Approximate values from a learned model for possibly hypothetical materials (not first-principles results)

H6CoO8 (Fm-3m)
functional: ML-r²SCAN+U
remark: without LO-TO splitting
ω_max(Γ): 3309 cm^-1

K2Li2Zn2Ge3O8 (C2/m)
functional: ML-r²SCAN
remark: without LO-TO splitting
ω_max(Γ): 827 cm^-1

LaGaO3 (R3m)
functional: ML-r²SCAN
remark: without LO-TO splitting
ω_max(Γ): 681 cm^-1

MgBe2N2 (I4/mmm)
functional: ML-r²SCANh
remark: without LO-TO splitting
ω_max(Γ): 1012 cm^-1

Ag2As2RhSe6 (C2/m)
functional: ML-r²SCAN
remark: without LO-TO splitting
ω_max(Γ): 236 cm^-1

Ba2Mg3Ge4 (C2/m)
functional: ML-r²SCAN
remark: without LO-TO splitting
ω_max(Γ): 293 cm^-1

Ba20Zn5Ge14O10 (P3)
functional: ML-r²SCAN
remark: without LO-TO splitting
ω_max(Γ): 450 cm^-1

Li2U2SiO8F2 (I41/amd)
functional: ML-r²SCAN
remark: without LO-TO splitting
ω_max(Γ): 1026 cm^-1